Surrogate-model predictions

At the ML-estimated r²SCAN+rVV10 level, tetragonal TiAl3(112) deposited on rhombohedral CuRhO2(10-11) (remark: this method failed a lab check: work of separation) shows a work of separation of 3.46 J/m^2.
According to ML-estimated r²SCAN+rVV10, cubic LaRu2(100) deposited on B2 HoHg(110) has a work of separation of 2.86 J/m^2.
At the ML-estimated r²SCAN+rVV10 level, C2/m Nb6C5(11-1) on Fm-3m Ir(111) shows a work of separation of 4.16 J/m^2.
According to ML-estimated r²SCAN+rVV10, cubic ScS(100) deposited on orthorhombic CuSe2(010) has a work of separation of 1.44 J/m^2.
At the ML-estimated r²SCAN+rVV10 level, orthorhombic Y4C5(110) deposited on cubic PbTe(110) (remark: this method failed a lab check: work of separation) shows a work of separation of 1.02 J/m^2.
At the ML-estimated r²SCAN+rVV10 level, monoclinic Pt3Si(11-1) deposited on cubic Ge(100) (remark: this method failed a lab check: work of separation) shows a work of separation of 2.54 J/m^2.
According to ML-estimated r²SCAN+rVV10, P63/mmc Tc(0001) on Pm-3n Mo3Si(111) has a work of separation of 5.41 J/m^2.
At the ML-estimated r²SCAN+rVV10 level, face-centered cubic Au(110) deposited on orthorhombic Ag2BaSnSe4(001) (remark: this method failed a lab check: work of separation) shows a work of separation of 1.01 J/m^2.
At the ML-estimated r²SCAN+rVV10 level, Pm-3m SrHg(110) on Pm-3m BaMoO3(111) shows a work of separation of 1.56 J/m^2.
At the ML-estimated r²SCAN+rVV10 level, Pna21 CdP2(100) on P42/nmc HfO2(100) shows a work of separation of 0.97 J/m^2.
At the ML-estimated r²SCAN+rVV10 level, fcc Cu(100) deposited on tetragonal SrMoO4(101) (remark: this method failed a lab check: work of separation) shows a work of separation of 0.64 J/m^2.
At the ML-estimated r²SCAN+rVV10 level, tetragonal CoSn2(100) deposited on orthorhombic ScGe2(010) shows a work of separation of 1.74 J/m^2.
According to ML-estimated r²SCAN+rVV10, the interface between Al(111) and anti-anatase-type Mo2N(100) (remark: this method has passed no lab check, and failed one on pairs that react) has a work of separation of 2.84 J/m^2.
According to ML-estimated r²SCAN+rVV10, hexagonal Ti2InN(0001) deposited on cubic LaMg(100) has a work of separation of 2.42 J/m^2.
At the ML-estimated r²SCAN+rVV10 level, I4/mmm CaO2(001) on P213 OsSi(110) shows a work of separation of 4.46 J/m^2.
At the ML-estimated r²SCAN+rVV10 level, hexagonal Nb2GaC(0001) deposited on tetragonal PrOBr(001) (remark: this method failed a lab check: work of separation) shows a work of separation of 0.82 J/m^2.
At the ML-estimated r²SCAN+rVV10 level, the interface between Ce(001) and B-terminated CuAl2-type Mo2B(001) (remark: this method has passed no lab check, and failed one on pairs that react) shows a work of separation of 3.64 J/m^2.
According to ML-estimated r²SCAN+rVV10, hexagonal NiSb(10-11) deposited on cubic RuAl(100) has a work of separation of 3.95 J/m^2.
According to ML-estimated r²SCAN+rVV10, cubic RhSi(110) deposited on orthorhombic CaAg(001) has a work of separation of 2.14 J/m^2.
According to ML-estimated r²SCAN+rVV10, face-centered cubic Pt(100) deposited on tetragonal ZnCN2(100) (remark: this method failed a lab check: work of separation) has a work of separation of 0.91 J/m^2.
At the ML-estimated r²SCAN+rVV10 level, L12 NbRh3(100) deposited on hexagonal NbN(10-11) shows a work of separation of 4.6 J/m^2.
At the ML-estimated r²SCAN+rVV10 level, hexagonal InGaO3(11-20) deposited on tetragonal CdSiAs2(101) shows a work of separation of 0.78 J/m^2.
According to ML-estimated r²SCAN+rVV10, rhombohedral Y6WO12(01-12) deposited on cubic Li2AgSb(110) has a work of separation of 1.14 J/m^2.
According to ML-estimated r²SCAN+rVV10, Cmcm YSi(010) on Fm-3m Pt(100) has a work of separation of 4.54 J/m^2.